# Estimates from a network trained on simulations for materials that may not exist

ML ZrNCl supported on Co(0001)
functional: ML-r²SCAN+rVV10
unrelaxed work of separation W_sep: 0.34 J/m2